The ML-estimated transverse sound speed of Ti2CSb, for what it's worth, is 3.50 mm/μs.